Provenance: each value below was estimated by a machine-learned model emulating the named method, and none was calculated or measured. Some random noise has been added.

For ruthenium(0001) on molybdenum trioxide (100) with 0.89 ML of Cl where the two meet (remark: not checked against measurements), the impurity-modified work of separation at the ML-estimated r²SCAN level of theory is about 0.1 J/m².
Density functional theory with ML-estimated r2SCAN+rVV10 puts the film-substrate work of separation (including relaxation, with the impurity remaining on the surface where it is more stable) for a layer of tungsten(110) on a substrate of dititanium nitride (111) with 13.5 H atoms per square nanometre sandwiched between them (remark: this method has passed no lab check, and failed one on pairs that react) at about 2.7 J/m².
When a single Co interstitial in the interfacial region of YCu2/silicon(111) (remark: an idealized interface) is treated with ML-estimated r²SCAN, the segregation energy (minimum dopant energy over interface sites minus its energy within the semiconductor) is -1.8 eV.
The association energy (neutral defects, positive = bound) that ML-estimated HSE assigns to a Pt–Nb defect pair (Ptᵢ–Nbᵢ) in zincblende SiGe (F4̄3m, ordered mixed crystal) is 1.2 eV.
Property: segregation energy (best interface site versus semiconductor bulk, negative values favour pile-up); system: one Pd atom in an interstitial position at the boundary between germanium(100) and a film of nickel monosilicide (remark: an idealized interface); ML-estimated r²SCAN value: about -1.8 eV.
For an interstitial Cl atom at the interface of Zr5Si3 on germanium(110) (remark: an idealized interface), the ML-estimated r²SCAN segregation energy (dopant energy at the best interface site minus that inside the semiconductor) is -4.5 eV.
In ML-estimated r²SCAN, the segregation energy (best interface site versus semiconductor bulk, negative values favour pile-up) associated with substitutional Be located at the silicon(100)/TiNi2Ga boundary (remark: an idealized interface) is -1.8 eV.
Entry for niobium-germanium on silicon(100) with interstitial Ru at the interface (remark: an idealized interface): ML-estimated r²SCAN energy of segregation (dopant at the optimal interface site minus dopant in the semiconductor) = -2.9 eV.
Using ML-estimated r²SCAN, we find that the interface segregation energy (referenced to the dopant inside the semiconductor, negative if the best interface site attracts it) for an extra H atom between lattice sites at the junction of barium monosilicide and silicon(100) (remark: an idealized interface) is -1.5 eV.
If ML-estimated r2SCAN+rVV10 is used for the CuPd(110)-on-tungsten dioxide (100) interface carrying 13.5 P atoms per square nanometre (remark: this method has passed no lab check, and failed one on pairs that react), the resulting relaxed interfacial work of separation is 1.5 J/m².
Next is a close zinc Frenkel pair (Znᵢ–V_Zn) in zinc selenide (ZnSe), where ML-estimated HSE puts the E_bind for neutral defects (isolated defects minus complex) at about 5.26 eV.
As for Fe at an interstitial site at the buried interface of YZn-covered silicon(100) (remark: an idealized interface), the segregation energy per atom (most stable interface position minus a position inside the semiconductor) with ML-estimated r²SCAN comes out at -2.6 eV.
